Surrogate-model predictions for materials that may not exist (not calculations).

| Compound | Space group | System | Functional | Remark | Result |
|---|---|---|---|---|---|
| TiP₂O₆F₂ | No. 164 | - | ML-r²SCAN+rVV10 | - | me* 1.62 m_e |
| BeCdSn2P4 | P-1 | (10-1) surface | ML-r2SCAN | - | E_vac − E_VBM 5.35 eV |
| P-31c Ti6O(0001) on P63/mmc LaSeF(0001) | - | - | ML-r²SCAN+rVV10 with HSE06 band edges | this method failed a lab check | Ec − EF at the interface -0.15 eV |
| monolayer GeSe supported on Sb(0001) | - | - | ML-r²SCAN+rVV10 | - | Wad (unrelaxed) 0.36 J/m^2 |
| GaMgF₅ | No. 114 | - | ML-HSE06 with spin-orbit coupling where it matters | - | me* 0.54 m_e |
| monolayer BiOCl supported on PtTe | - | - | ML-r²SCAN+rVV10 | - | Wad (unrelaxed) 0.23 J/m^2 |
| InSc₂N | No. 194 | - | ML-r2SCAN | - | direction-averaged coefficient of linear thermal expansion (CLTE) at room temperature 9.8 ppm/K |
| a-Si–Al–P–O (20 at.% Si, 8.5 at.% Al, 5.4 at.% P and 66.2 at.% O) | - | - | ML-r²SCAN with HSE06's shift | a learned potential made the glass; this method failed a lab check | estimated Tauc optical gap 7.12 eV |